Estimates, from a fitted model

For each compound: ML-estimated E_g [electronvolts]; ML-estimated enthalpy of formation [eV/atom]; ML-estimated bulk modulus [GPa]; ML-estimated melting point T_m [K]
As1 Cl1 O4 Sn3 2.45 -1.43 36 1000
Bi2 Ge2 S4 Se1 1.06 -0.38 41 940
K2LiNdTm2O6 5.61 -3.11 90 2000
CuInGeO0.4S3.6 2.14 -0.64 49 1100
Fe2LaP3O11.52Si0.48 3.49 -2.64 100 1400
ordered EuTe0.5Se0.5 2.08 -2.11 44 1900
NaTm(SO4)2 [P-1] 7.31 -2.31 57 1100
Ge2 Mn1 O9 Pd3 1.77 -1.37 75 1300
Sn1.03Te0.8S0.2 0.33 -0.34 38 960
Cs0.95Rb0.05Te2O6 1.33 -1.34 100 1300
Ni0.67Se1.95S0.05 0.60 -0.24 58 890
Ti3Be4Te4Se3O28 3.52 -1.88 52 1100
CdCr2Se3.95S0.05 1.25 -0.73 80 1500
I1 O3 Se1 Yb1 2.88 -1.96 45 1200
InCu0.035Ag1.715Bi5.75Se11 0.66 -0.34 43 960
Be1 K1 N3 O9 4.65 -0.89 18 560
Li2SrGe0.3Sn0.7S4 3.16 -1.42 40 1300
Tb0.6Bi0.4Br3 2.82 -1.53 17 800
KHfAgS3 2.02 -1.37 41 1300
Br1 H3 Sr2 [P-3m1] 3.11 -1.11 36 1200
InP0.69As0.31 1.08 -0.35 65 1200
Hf1 O9 Rb2 Si3 6.80 -3.16 75 1700
BiHgRbSe3 1.36 -0.60 22 880
BaBi0.4Sc0.6CuS3 1.57 -1.54 57 1400
GaN0.79As0.21 1.86 -0.52 150 1800
LiNdTi1.6Zr0.4O6 3.59 -3.36 140 1800
CsSc(SeS3)2 2.00 -0.84 17 800
Zn0.91Cd0.09Te [F-43m] 2.20 -0.59 49 1400
Br1 Hg3 P1 S4 2.58 -0.35 31 800
Cd2GaRbS4 2.84 -0.99 40 1300
Cu1 Nb1 O8 W2 1.27 -2.16 160 1500
K2HfHF7 9.12 -3.34 28 750